Estimated by a model fitted to DFT

estimated HSE06 predicts that the Ca_Hf-Co_i complex in monoclinic HfO2 has a pair binding energy for a Fermi level at the host's own trapped hole's level of -0.08 eV.

ML-HSE06 gives the nearest-neighbour configuration of Li at an interstitial site and the C-on-Si substitution in 4H-SiC a binding energy (positive if they attract) (between neutral defects) of 0.66 eV.